Estimates for ideal, clean interfaces

Compound; Functional; Remark; Work of separation [J/m²]
film of Pm3̄m HoHg(100) on R3̄m CdCN₂(011̄2); ML-r2SCAN+rVV10; this method failed a lab check: work of separation; 2.25
Pm-3m SrTl(100) on Fm-3m LaSe(100); ML-r2SCAN+rVV10; -; 1.05
film of Pm3̄m HoRh(110) on P4₂/mnm TaO₂(100); ML-r2SCAN+rVV10; -; 2.04
P42/mnm RuO2(100) on I4/mcm SrS2(112); ML-r2SCAN+rVV10; this method failed a lab check: work of separation; 1.12
film of Fm3̄m Ir(110) on Cmc2₁ SrBi₂Ta₂O₉(100); ML-r2SCAN+rVV10; this method failed a lab check: work of separation; 2.37
film of Pm3̄n Nb₃Te(100) on Pbcn Rh₂O₃(100); ML-r2SCAN+rVV10; this method failed a lab check: work of separation; 4.56
Sr(111) on an α-cristobalite-type SiO₂(001) substrate; ML-r2SCAN+rVV10; this method failed a lab check: a work of adhesion's change between two substrates; 2.63
Pm-3m ScPt(111) on P63/mcm Sc5Ge3(0001); ML-r2SCAN+rVV10; -; 3.48
film of Pm3̄m YbPd(111) on R3̄c AlF₃(0001); ML-r2SCAN+rVV10; this method failed a lab check: work of separation; 1.64
Pm-3m TiRu(100) on Fd-3m ZrMo2(100); ML-r2SCAN+rVV10; -; 4.76
film of Fd3̄m LuRh₂(111) on P4/nmm SnO(001); ML-r2SCAN+rVV10; this method failed a lab check: work of separation; 1.94
film of Pnma SrCO₃(101) on P3̄m1 Ge₂Sb₂Te₅(0001); ML-r2SCAN+rVV10; -; 0.24
film of Fm3̄m Ca(111) on P3̄1c Ti₃O(0001); ML-r2SCAN+rVV10; -; 2.2
Pa-3 PdSb2(110) on Fd-3m LuRh2(110); ML-r2SCAN+rVV10; -; 3.08
P42/mnm SnO2(101) on P-3m1 SrMg2Bi2(0001); ML-r2SCAN+rVV10; -; 1.38
film of Fd3̄m LiGa(100) on Fm3̄m MgO(100); ML-r2SCAN+rVV10; this method failed a lab check: work of separation; 0.7
film of Pnma FeB(110) on Fm3̄m Li₂Se(110); ML-r2SCAN+rVV10; this method failed a lab check: work of separation; 1.13
Pbam Ti9Se2(100) on R-3m PtCoO2(01-12); ML-r2SCAN+rVV10; -; 4.7
film of Pm3̄m Ca₃PN(100) on F4̄3m InSb(100); ML-r2SCAN+rVV10; -; 1.17
film of P4/nmm LaCuOSe(102) on I4/mmm Ca₄P₂O(110); ML-r2SCAN+rVV10; -; 0.88
P-3m1 PtTe2(0001) on P42/nmc HfO2(101); ML-r2SCAN+rVV10; this method failed a lab check: work of separation; 0.41
Au(001) on a PbF₂(110) substrate; ML-r2SCAN+rVV10; this method failed a lab check: a work of adhesion's change between two substrates; 0.57
film of P6₃/mmc BN(0001) on F4̄3m ZnTe(111)B; ML-r2SCAN+rVV10; -; 0.25
film of C2/m In₂Ge₂O₇(010) on Fm3̄m SrCl₂(111); ML-r2SCAN+rVV10; -; 0.82
film of Fm3̄m NaH(100) on Immm LiC(101); ML-r2SCAN+rVV10; -; 0.46
film of I4/mmm Ba₂ZnN₂(110) on P3̄m1 Ho₂O₂Se(0001); ML-r2SCAN+rVV10; -; 0.78
Y(0001) on a zinc blende-type BN(110) substrate; ML-r2SCAN+rVV10; this method failed its lab check; 2.1
film of Pnma SrRuO₃(010) on Pm3̄m BaMoO₃(110); ML-r2SCAN+rVV10; -; 1.45
film of Pm3̄m NdZn(110) on Pmmn Cu₃Al(100); ML-r2SCAN+rVV10; -; 2.48
film of Pm3̄m ScRh₃(100) on Fd3̄m Si(110); ML-r2SCAN+rVV10; this method failed a lab check: work of separation; 5.55
film of P2₁/m HfS₃(001) on R3̄m B₆O(011̄2); ML-r2SCAN+rVV10; -; 1.59
film of P6₃/mmc AuSn(101̄0) on I4̄ Cu₂ZnSnS₄(100); ML-r2SCAN+rVV10; this method failed a lab check: work of separation; 0.95